# Estimates from a network trained on simulations

With ML-r²SCAN+rVV10, we obtain for amorphous PbO-BaO-MgO-Al2O3 (17.9 mol% BaO, 12.6 mol% MgO and 5.3 mol% Al2O3, balance PbO) (remark: a learned potential made the glass) a ΔE_form of -1.9 eV per atom.
Calculations on amorphous TiO2-SrO-Nb2O5 (20.1 mol% SrO and 5.8 mol% Nb2O5, balance TiO2) with ML-r²SCAN+rVV10 (remark: a learned potential made the glass) yield a ΔE_form of -3.3 eV per atom.